Output of a DFT surrogate for materials that may not exist (not calculations)

Q: What does ML-r2SCAN+U give for hexagonal Ce3(BO3)2Br3 [P6_3/m]?
A: The vibrational Helmholtz free energy at 1000 K is -275 meV atom⁻¹.

Task: estimate the ML-DFT-r2SCAN result for hexagonal Hf2AgZn6 [P6/mmm].
Answer: interband ε2 at 5 eV 10